Predictions of a model fitted to DFT (not simulated directly):

Calculations on Mn₂Cu₃In in P3̄m1 with ML-r2SCAN meta-GGA yield a magnetic energy difference ΔE = E_other − EFM (lowest-energy other order) of -13 meV per magnetic atom. With ML-r2SCAN meta-GGA, we obtain for YZr6Al3ZnCu in P4/mmm a magnetic energy difference ΔE = E_other − EFM (lowest-energy other order) of -2 meV per magnetic atom. Calculations on Nb₄Cu₃Rh₉ in C2 with ML-r2SCAN meta-GGA yield a magnetic energy difference ΔE = E_other − EFM (lowest-energy other order) of 2 meV per magnetic atom. With ML-r2SCAN meta-GGA, we obtain for NaFe4As12 in Im-3 a magnetic energy difference ΔE = E_other − EFM (lowest-energy other order) of -7 meV per magnetic atom.